Estimated by a model fitted to DFT

compound  functional  remark  work of separation per unit area [J/m²]
Pm-3m FeRh(110)/P4/nmm ZrSiSe(001) interface  ML-estimated r2SCAN+rVV10  -  1.5
P63mc ZnO(0001)B/P63/mmc K3P(10-10) interface  ML-estimated r2SCAN+rVV10  -  1.51
F-43m BN(100)/F-43m BeSe(100) interface  ML-estimated r2SCAN+rVV10  -  2.62
Fm-3m Al(100)/I4/mmm Gd2BiO2(101) interface  ML-estimated r2SCAN+rVV10  -  1.02
Pm-3m VIr3(110)/Pm-3m FeRh(100) interface  ML-estimated r2SCAN+rVV10  -  5.6
P4/mmm PdHg(101) on Pnma Ca2Ge(100)  ML-estimated r2SCAN+rVV10  this method failed a lab check: work of separation  1.36
Immm Li2PdO2(001)/P63/mmc WSe2(0001) interface  ML-estimated r2SCAN+rVV10  -  0.32
P63/m Ti3Se4(10-10) on Pm-3m Ca3SnO(100)  ML-estimated r2SCAN+rVV10  this method failed a lab check: work of separation  1.23
Pm-3m ScPt3(111)/Fm-3m Co2MnSi(110) interface  ML-estimated r2SCAN+rVV10  -  3.89
Pm-3m YbIn(110) on Pbcn Rh2O3(010)  ML-estimated r2SCAN+rVV10  this method failed a lab check: work of separation  3.7
P63/mmc NiAs(10-11)/C2/m CoGe(100) interface  ML-estimated r2SCAN+rVV10  -  2.38
I4/mmm MoSi2(110)/P-3m1 La2O3(01-11) interface  ML-estimated r2SCAN+rVV10  this method failed a lab check: work of separation  1.25
Fd-3m LuRh2(110)/Fm-3m Au(100) interface  ML-estimated r2SCAN+rVV10  -  3.45
P63/mmc Cd(0001)/I-42m Cu2CdGeSe4(103) interface  ML-estimated r2SCAN+rVV10  this method failed a lab check: work of separation  0.65
Cmcm ScSi(111)/Fm-3m NbC(100) interface  ML-estimated r2SCAN+rVV10  -  2.06
Pm-3m SrTl(100) on Fd-3m Si(111)  ML-estimated r2SCAN+rVV10  this method failed a lab check: work of separation  2.43
P63/mmc Ta4AlC3(0001)/P21 Te2O5(001) interface  ML-estimated r2SCAN+rVV10  this method failed a lab check: work of separation  3.35
R-3c InF3(10-11)/Fm-3m PbSe(100) interface  ML-estimated r2SCAN+rVV10  -  0.84
I4/mcm CoSn2(100) on C2/c Ta2O5(100)  ML-estimated r2SCAN+rVV10  this method failed a lab check: work of separation  0.52
Pm-3m SmRh(110) on Pm-3m YbHg(110)  ML-estimated r2SCAN+rVV10  -  2.35
Pm-3n Nb3Sn(111)/P-3m1 ZrSe2(0001) interface  ML-estimated r2SCAN+rVV10  this method failed a lab check: work of separation  1.73
Pnma ZrGe(001) on P63mc CdSe(11-20)  ML-estimated r2SCAN+rVV10  this method failed a lab check: work of separation  0.85
Fm-3m Co2MnAl(100)/Pnma HfSi(110) interface  ML-estimated r2SCAN+rVV10  -  3.61
Pm-3m YZn(111) on I4/mmm MoSi2(001)  ML-estimated r2SCAN+rVV10  -  2.93